{"compound": "amorphous SiO2/HfO2 with an oxide layer of Pm, at 3.6×10¹⁴ cations/cm²", "method": "ML-r²SCAN", "remark": "a learned potential made the glass; this method failed a lab check; the HfO2 is largely crystalline", "Vth change [V]": -0.546}